Estimates, from a fitted model

Columns: ML-estimated band gap [electronvolts]; ML-estimated thermal conductivity [W/(m K)]; ML-estimated highest optical phonon frequency [cm⁻¹]; ML-estimated shear modulus [GPa]
Ba$_{2}$Se$_{2}$SiTe$_{2}$: 2.1 0.75 431 14.5
GdYbW$_{2}$O$_{9}$ (Pnma, No. 62): 4.0 3.4 934 58
RbCuZrO$_{3}$: 3.0 1.8 749 30.9
AlS1.96Se0.04NCl4: 3.3 1.4 1160 4.45
Ba$_{2}$Ni(BO$_{3}$)$_{2}$: 3.9 3.0 1260 39.5
Lu$_{0.85}$Sm$_{0.15}$VO$_{4}$ (I4$_{1}$/amd, No. 141): 3.7 6.8 906 53
TlCdSb$_{0.9}$Si$_{0.1}$: 0.37 1.8 212 10.4
CdAlAgS3: 2.7 0.79 473 19.5
ZnBe$_{2}$P$_{2}$: 1.6 8 561 61
YNbCd6Te7Se3: 1.2 0.77 247 14.9
KGaTe2: 1.6 1.3 227 11.9
Dy$_{0.66}$Lu$_{0.34}$VO$_{4}$: 3.6 6.5 901 53
Na$_{2}$Cd$_{3}$(SeO$_{3}$)$_{4}$: 4.8 1.4 810 21.0
ScAg3S3: 1.5 0.49 330 19.5
SrAg$_{2}$GeSe$_{4}$: 1.4 0.51 275 15.3
CaRbAs: 1.4 1.7 215 11.8